These calculated values have been blurred a little, so none is exact

* monoclinic hafnium oxide, Sc–W defect pair (Sc_Hf–W_Hf): approximate DFT-HSE06 pairing energy (isolated defects minus complex) for Sc_Hf′ + W_Hf× → (Sc_Hf-W_Hf)′ 0.24 eV
* In2O3 (space group Ia-3), S migration by the vacancy mechanism, bixbyite, on O's site, paired with a vacancy of O, charge +2: approximate DFT-HSE06 energy barrier for three-dimensional migration 2.48 eV
* HfZrO4 (space group Pc), La on Hf's site next to Sc on Hf's site, an ordered alloy: approximate DFT-HSE06 (remark: the host may rearrange around La_Hf–Sc_Hf(+2); the host may rearrange around La_Hf(+1); the host may rearrange around Sc_Hf(+1)) pairing energy (isolated defects minus complex) for La_Hf• + Sc_Hf• → (La_Hf-Sc_Hf)•• 0.97 eV
* monoclinic zirconia, F–F defect pair (F_O–F_i): approximate DFT-HSE06 (remark: F_O–F_i can rearrange into a lower defect) donor level (+1/0) above E_v 0.22 eV
* zinc-blende GaAs (space group F-43m), B on Ga's site next to O on As's site: approximate DFT-HSE06 pairing energy (isolated defects minus complex) for neutral defects 0.15 eV
* 4H-SiC (space group P63mc), B on Si's site next to a vacancy of Si: approximate DFT-HSE06 (remark: B_Si–v_Si(0) can rearrange into a lower defect; B_Si–v_Si can rearrange into a lower defect; v_Si can rearrange into a lower defect) pairing energy (isolated defects minus complex) for neutral defects 0.83 eV
* cubic scandium oxide, Al–Al defect pair (Al_Sc–Al_Sc): approximate DFT-HSE06 pairing energy (isolated defects minus complex) for Al_Sc× + Al_Sc× → (Al_Sc-Al_Sc)× -0.52 eV
* β-silicon nitride, P–Si defect pair (P_Si–Si_N): approximate DFT-HSE06 (remark: P_Si–Si_N(-1) can rearrange into a lower defect; P_Si–Si_N can rearrange into a lower defect) pairing energy (isolated defects minus complex) for P_Si× + Si_N′ → (P_Si-Si_N)′ 4.78 eV
* wurtzite gallium nitride (space group P6_3mc), Mg–Si defect pair (Mg_Ga–Si_Ga): approximate DFT-HSE06 pairing energy (isolated defects minus complex) for Mg_Ga′ + Si_Ga• → (Mg_Ga-Si_Ga)× -0.19 eV
* alpha-quartz SiO2 (space group P3221), B on Si's site next to interstitial Na: approximate DFT-HSE06 pairing energy (isolated defects minus complex) for neutral defects 6.64 eV
* alpha-alumina (space group R-3c), C–vacancy defect pair (C_O–V_O): approximate DFT-HSE06 (remark: C_O–v_O(+4) may not be converged) pairing energy (isolated defects minus complex) for C_O•• + V_O•• → (C_O-V_O)•••• -0.4 eV
* BN (space group F-43m), Sn migration by the interstitial mechanism, zinc-blende, charge +2: approximate DFT-HSE06 energy barrier for three-dimensional migration 7.13 eV
* monoclinic gallium oxide, F–Sn defect pair (F_O–Sn_Ga): approximate DFT-HSE06 pairing energy (isolated defects minus complex) for F_O• + Sn_Ga• → (F_O-Sn_Ga)•• -0.62 eV
* TiO2 (space group P42/mnm), W migration by the vacancy mechanism, rutile, on Ti's site, paired with a vacancy of Ti, charge -2: approximate DFT-r2SCAN migration energy barrier along the [0 0 1] direction 2.42 eV
* c-silicon, B–N defect pair (B_Si–N_Si): approximate DFT-HSE06 pairing energy (isolated defects minus complex) for B_Si′ + N_Si× → (B_Si-N_Si)′ -0.05 eV
* bcc tantalum, diffusion of Ta-site Ge via Ta vacancies: approximate DFT-r2SCAN energy barrier for three-dimensional migration 0.72 eV